rhombohedral Fr2K2HgSb2 (R-3m), at 300 K; ML-r2SCAN+rVV10; tunnelling percent of conductivity: 10.1
trigonal Ga4Cr2O9 (P-3c1), at 300 K; ML-r2SCAN+U; tunnelling percent of conductivity: 4.4
BaWTeO5Br2 (P21/c), at 300 K; ML-DFT-r2SCAN; tunnelling percent of conductivity: 36.9
monoclinic TmIn5O9 (P2_1/c), at 300 K; ML-DFT-r2SCAN; tunnelling percent of conductivity: 7.8
orthorhombic Cs2Zn3SiP4 (C222), at 300 K; ML-DFT-r2SCAN; tunnelling percent of conductivity: 5.1
triclinic PrMnSiO5 (P-1), at 300 K; ML-r2SCAN+U; tunnelling percent of conductivity: 7.5
LiAlTe2 (P-4m2), at 300 K; ML-r2SCAN+rVV10; tunnelling percent of conductivity: 0.1
monoclinic BaNi(TeO3)2 (C2/c), at 300 K; ML-r2SCAN+U; tunnelling percent of conductivity: 22.1
triclinic Mg2Gd3CrO8 (P1), at 300 K; ML-r2SCAN+U; tunnelling percent of conductivity: 7.5
monoclinic Zn2Au3F13 (P2_1/c), at 300 K; ML-DFT-r2SCAN; tunnelling percent of conductivity: 24.0
orthorhombic CaAlCrP2O9 (Cmcm), at 300 K; ML-r2SCAN+U; tunnelling percent of conductivity: 12.0
monoclinic C8H17N3O4 (P2_1), at 300 K; ML-DFT-r2SCAN; tunnelling percent of conductivity: 29.7